Properties predicted by machine learning

Within ML-r2SCAN, ZnLa5F17 (P1) is found to have a high-frequency dielectric constant ε∞ of 2.7.